# Estimates from a network trained on simulations for real and hypothetical materials (not calculations)

We ran ML-r2SCAN with HSE06 band edges on the V(As) defect in MgAl4As4Se (space group R3m) (under the most favorable growth conditions for the defect) (remark: further charges may be stable) and found that its formation energy for E_F in the middle of the band gap is 2.76 eV. When the S(F) defect in BaCuSeF (space group P4/nmm) (under the most favorable growth conditions for the defect) is calculated with ML-r2SCAN with HSE06 band edges (remark: further charges may be stable), the formation energy for E_F in the middle of the band gap is 1.75 eV. We ran ML-r2SCAN with HSE06 band edges on the I(Se) defect in NaCr5Se8 (space group C2/m) (under the most favorable growth conditions for the defect) (remark: further charges may be stable) and found that its formation energy for E_F in the middle of the band gap is 1.16 eV. We ran ML-r2SCAN+rVV10 with HSE06 band edges on interstitial Al in Sr3SiO (space group Pnma) (in the growth that favours it most) (remark: further charges may be stable) and found that its formation energy for E_F in the middle of the band gap is 2.98 eV. When the H(i) defect in ZnB3N3Te (space group P-3) is calculated with an ML model of the study of a defect (r2SCAN+rVV10, against HSE06's band edges) (remark: further charges may be stable), the defect formation energy at mid-gap under the most favorable growth conditions is 1.61 eV. When the Tb(Ca) defect in Ba3CaSi2 (space group Ibam) (under the most favorable growth conditions for the defect) is calculated with ML-r2SCAN with HSE06 band edges (remark: further charges may be stable), the formation energy for E_F in the middle of the band gap is -0.14 eV. We ran ML-r2SCAN with HSE06 band edges on the S(As) defect in BeAs2 (space group C2/c) (under the most favorable growth conditions for the defect) (remark: further charges may be stable) and found that its formation energy for E_F in the middle of the band gap is 1.97 eV. When the H(i) defect in CuGaSe2 (space group I-42d) (under the most favorable growth conditions for the defect) is calculated with ML-r2SCAN with HSE06 band edges (remark: further charges may be stable), the formation energy for E_F in the middle of the band gap is 1.93 eV.